Estimates, from a fitted model

Table. ML-estimated H_V [GPa].
MoSr2O5: 4.45
DyCu6Mg6: 4.22
Co0.53Pt1.47: 1.99
La3TbP3: 4.38
Gd6WO11.25S0.75: 7.4
HfNbTiMoZr: 3.92
Ni0.3Au0.7: 2.18
GeB0.98O0.02Mo: 12.9